{"formula": "AlAs0.875P0.125/GaP heterojunction, (001) orientation, at the in-plane lattice constant of In0.5Al0.5As", "xc": "ML-HSE06+SOC", "remark": "this method failed a lab check", "conduction band offset (second layer relative to the first layer) [eV]": -0.2}
{"formula": "ZnS0.625Se0.375/In0.0625Al0.4375Ga0.5As heterojunction, (001) orientation, at the in-plane lattice constant of Zn0.5625Mg0.4375S0.625Se0.375", "xc": "ML-HSE06+SOC", "remark": "this method failed a lab check", "conduction band offset (second layer relative to the first layer) [eV]": 0.2}
{"formula": "In0.3125Ga0.6875As/Al0.0625Ga0.9375As on GaAs(001)", "xc": "ML-HSE06+SOC", "remark": "this method failed a lab check", "conduction band offset (second layer relative to the first layer) [eV]": 0.3}
{"formula": "ZnTe/Hg0.0625Zn0.9375Te heterojunction, (110) orientation, at the in-plane lattice constant of GaSb", "xc": "ML-HSE06+SOC", "remark": "this method failed a lab check", "conduction band offset (second layer relative to the first layer) [eV]": -0.1}